Predictions of a model fitted to DFT for materials that may not exist (not first-principles results)

Task: estimate the ML-r²SCAN result for HfVMo (P3m1).
Answer: atomization energy per atom 5.6 eV/atom